Within ML-r2SCAN, AlSb (001) covered by ScRu is found to have an interfacial energy per unit area (γ_int) of -0.3 J m-2.